Machine-learning estimates, not calculations

{"formula": "BeTe(100) (F-43m) with a TbZn(100) (Pm-3m) overlayer", "xc": "surrogate r2SCAN+rVV10", "remark": "this method failed a lab check: work of separation", "work of separation [J/m²]": 2.1}
{"formula": "K₂PtCl₆(100) (Fm-3m) with a TaB(010) (Cmcm) overlayer", "xc": "surrogate r2SCAN+rVV10", "remark": "this method failed a lab check: work of separation", "work of separation [J/m²]": 1.1}
{"formula": "CuZn(110) on TiSi2(010) (C49 structure)", "xc": "surrogate r2SCAN+rVV10", "remark": "this method has passed no lab check, and failed one on pairs that react", "work of separation [J/m²]": 3.3}
{"formula": "W₂C(010) (Pbcn) with a LaZn₅(11-21) (P6/mmm) overlayer", "xc": "surrogate r2SCAN+rVV10", "work of separation [J/m²]": 3.6}
{"formula": "TaNi₃(010) (Pmmn) with a Pd₃S(001) (Cmcm) overlayer", "xc": "surrogate r2SCAN+rVV10", "work of separation [J/m²]": 4.5}
{"formula": "Pm-3m CoAl(110) on Pnma LaAsTe(001)", "xc": "surrogate r2SCAN+rVV10", "remark": "this method failed a lab check: work of separation", "work of separation [J/m²]": 1.6}
{"formula": "LaCd(110) (Pm-3m) with a Ti₃Al(0001) (P6₃/mmc) overlayer", "xc": "surrogate r2SCAN+rVV10", "work of separation [J/m²]": 2.6}
{"formula": "K₂PtCl₄(100) (P4/mmm) with a Co₂Si(101) (Pnma) overlayer", "xc": "surrogate r2SCAN+rVV10", "remark": "this method failed a lab check: work of separation", "work of separation [J/m²]": 0.4}
{"formula": "Sr₃V₂O₈(0001) (R-3m) with a Th(110) (Fm-3m) overlayer", "xc": "surrogate r2SCAN+rVV10", "remark": "this method failed a lab check: work of separation", "work of separation [J/m²]": 1.4}
{"formula": "SnSb₂Te₄(0001) (R-3m) with an AlP(111)A (F-43m) overlayer", "xc": "surrogate r2SCAN+rVV10", "work of separation [J/m²]": 0.6}
{"formula": "TiSi(001) (Pnma) with a WP₂(010) (Cmc2₁) overlayer", "xc": "surrogate r2SCAN+rVV10", "work of separation [J/m²]": 1.8}
{"formula": "KCl(100) (Fm-3m) with a PtGe₂(110) (Pnnm) overlayer", "xc": "surrogate r2SCAN+rVV10", "remark": "this method failed a lab check: work of separation", "work of separation [J/m²]": 0.2}
{"formula": "BaTiO₃(010) (Amm2) with a La(0001) (P6₃/mmc) overlayer", "xc": "surrogate r2SCAN+rVV10", "remark": "this method failed a lab check: work of separation", "work of separation [J/m²]": 1.9}
{"formula": "TbZn(110) (Pm-3m) with a Ti₂O(10-10) (P-3m1) overlayer", "xc": "surrogate r2SCAN+rVV10", "work of separation [J/m²]": 3.2}
{"formula": "ZrRh₃(100) (Pm-3m) with a Pd₁₃Te₃(100) (Fd-3m) overlayer", "xc": "surrogate r2SCAN+rVV10", "work of separation [J/m²]": 3.9}
{"formula": "Nb₄AlC₃(0001) (P6₃/mmc) with a CoSi(100) (P2₁3) overlayer", "xc": "surrogate r2SCAN+rVV10", "work of separation [J/m²]": 4.4}
{"formula": "Pm-3m NbIr3(111) on R-3 CaSnO3(0001)", "xc": "surrogate r2SCAN+rVV10", "remark": "this method failed a lab check: work of separation", "work of separation [J/m²]": 1}
{"formula": "R-3c Ni3C(11-23) on P63mc AlN(10-10)", "xc": "surrogate r2SCAN+rVV10", "remark": "this method failed a lab check: work of separation", "work of separation [J/m²]": 2.6}
{"formula": "Cu₃Au(111) bonded to corundum-type Al₂O₃(01−12)", "xc": "surrogate r2SCAN+rVV10", "remark": "this method failed a lab check: a work of adhesion's change between two substrates", "work of separation [J/m²]": 1.2}
{"formula": "Cs₂S₃(010) (Cmc2₁) with a MoO₃(100) (Pnma) overlayer", "xc": "surrogate r2SCAN+rVV10", "work of separation [J/m²]": 0.6}
{"formula": "SrSb₂O₆(11-20) (P-31m) with a WS₂(0001) (P6₃/mmc) overlayer", "xc": "surrogate r2SCAN+rVV10", "work of separation [J/m²]": 0.4}
{"formula": "RuAl(100) (Pm-3m) with a PrMg₂(110) (Fd-3m) overlayer", "xc": "surrogate r2SCAN+rVV10", "work of separation [J/m²]": 4.4}
{"formula": "Pt(111) (Fm-3m) with a Cu₃Au(111) (Pm-3m) overlayer", "xc": "surrogate r2SCAN+rVV10", "work of separation [J/m²]": 3.5}
{"formula": "AlInAs₂(100) (P-4m2) [zincblende (110)] with a LaSb(100) (Fm-3m) overlayer", "xc": "surrogate r2SCAN+rVV10", "remark": "this method failed a lab check: work of separation", "work of separation [J/m²]": 0.7}
{"formula": "Dy(0001) (P6₃/mmc) with a Hf₂S(0001) (P6₃/mmc) overlayer", "xc": "surrogate r2SCAN+rVV10", "work of separation [J/m²]": 3.2}
{"formula": "Fm-3m Pt(111) on P63mc CdS(0001)A", "xc": "surrogate r2SCAN+rVV10", "remark": "this method failed a lab check: work of separation", "work of separation [J/m²]": 1.8}
{"formula": "I4/mmm PbF4(001) on F-43m CdSe(110)", "xc": "surrogate r2SCAN+rVV10", "work of separation [J/m²]": 0.7}
{"formula": "I-42m Ag2BaGeS4(001) on Fd-3m Lu2Ti2O7(100)", "xc": "surrogate r2SCAN+rVV10", "work of separation [J/m²]": 1.2}
{"formula": "LiI(111) (Fm-3m) with a TiSi(001) (Pnma) overlayer", "xc": "surrogate r2SCAN+rVV10", "remark": "this method failed a lab check: work of separation", "work of separation [J/m²]": 0.6}
{"formula": "ZrB₂(10-11) (P6/mmm) with a Rh₂P(110) (Fm-3m) overlayer", "xc": "surrogate r2SCAN+rVV10", "work of separation [J/m²]": 3.4}
{"formula": "W₂C(101) (Pbcn) with a NbN(10-11) (P-6m2) overlayer", "xc": "surrogate r2SCAN+rVV10", "work of separation [J/m²]": 4.2}
{"formula": "Al(111) bonded to WO₃(010)", "xc": "surrogate r2SCAN+rVV10", "remark": "this method failed a lab check: a work of adhesion's change between two substrates", "work of separation [J/m²]": 1.6}